A fitted model's guesses (not calculations):

According to ML-r2SCAN+rVV10, Ag(111) on Si-ended La2SiO5(010) (X1 oxyorthosilicate structure) (remark: this method failed a lab check) has a work of interfacial separation per unit area of 0.64 J m⁻².